compound	space group	system	functional	remark	E(+1/0) - E_VBM [eV]
Hf3ZrO8	P-1	point defect Nb_Zr	ML-DFT-HSE06	further charges may be stable	3.6
Y27SbN26	Fm-3m	point defect V_Y	ML-DD-RSH-CAM	further charges may be stable	0.3
HgZnS2	P-4m2	point defect H_i	ML-DD-RSH-CAM	further charges may be stable	1.9
Mg2SnZrN4	P-1	Fe on Mg's site	ML-DFT-HSE06	further charges may be stable	1.6
indium tellurate	P321	vanadium at the indium position	ML-DD-RSH-CAM	further charges may be stable	2.6
BaGe2O2N2	Pbcn	point defect Br_Ge	ML-DFT-HSE06	further charges may be stable	2.3
Ca6Sb2IrP	P2_1/c	point defect S_P	ML-DFT-HSE06	further charges may be stable	1.1
Y6WS12	R-3	point defect S_i	ML-DFT-HSE06	further charges may be stable	0.6
MgCdTe2	P3m1	Al on Mg's site	ML-r2SCAN+rVV10 with HSE06 band edges	further charges may be stable	2.2
SrBiO2Br	Cmcm	point defect F_O	ML-r2SCAN with HSE06 band edges	further charges may be stable	3.2
Te5Si11	Cm	Cl on Te's site	ML-DFT-HSE06	further charges may be stable	0.8
CuHgSeBr	Pmma	point defect F_Se	ML-DD-RSH-CAM	further charges may be stable	1.0
ZnAlAsS	R3m	point defect Si_Al	ML-r2SCAN with HSE06 band edges	further charges may be stable	2.3
cadmium diphosphide	I4_122	point defect Ge_P	ML-DFT-HSE06	further charges may be stable	0.2
CaAs2O6	P-31m	V on Ca's site	ML-DFT-HSE06	further charges may be stable	3.0
yttrium oxytelluride	I4/mmm	point defect N_O	ML-DFT-HSE06	further charges may be stable	0.0
Sr5Ga6O14	P2_1/c	point defect Y_Sr	ML-r2SCAN with HSE06 band edges	further charges may be stable	4.7
C4H8Li2O8	P-1	point defect O_i	ML-DD-RSH-CAM	further charges may be stable	3.1
NaPrTe2	Fd-3m	point defect Zr_Pr	ML-r2SCAN+rVV10 with HSE06 band edges	further charges may be stable; 4f levels left out	1.4
AgZnInSe3	Cm	point defect Sr_Ag	ML-r2SCAN+rVV10 with HSE06 band edges	further charges may be stable	0.9
magnesium titanate	R3c	point defect V_O	ML-r2SCAN with HSE06 band edges	further charges may be stable	4.3
calcium metagermanate	Pnma	point defect Cl_O	ML-DFT-HSE06	further charges may be stable	3.9
nickel titanate	Pnma	point defect Cl_O	ML-DFT-HSE06	further charges may be stable	3.3
scandium oxychloride	Pmmn	point defect Zr_Sc	ML-r2SCAN+rVV10 with HSE06 band edges	further charges may be stable	4.8
HgMgS2	Pna2_1	point defect Mg_i	ML-DFT-HSE06	further charges may be stable	2.3
Rb2Ba2Sr3As3P	C2/c	point defect V_Ba	ML-DFT-HSE06	further charges may be stable	0.4
ZnAg2MgV2O8	P-3	point defect Gd_Mg	ML-r2SCAN with HSE06 band edges	further charges may be stable; 4f levels left out	3.2
sodium ferrate(IV)	P-1	point defect O_i	ML-r2SCAN with HSE06 band edges	further charges may be stable	0.7
hafnium disulfide	Fd-3m	point defect Ta_Hf	ML-r2SCAN with HSE06 band edges	further charges may be stable	1.3
BeZnP4	Pnma	point defect P_i	ML-r2SCAN with HSE06 band edges	further charges may be stable	0.7
IrSeCl	P3m1	Cl vacancy	ML-DD-RSH-CAM	further charges may be stable	0.9
platinum disulfide	R-3m	point defect I_S	ML-r2SCAN+rVV10 with HSE06 band edges	further charges may be stable	1.4